Compound; Symmetry; Theory; Predicted band gap [eV]
RbSc3Cu15AuS15; R3; ML-r²SCAN; 1.03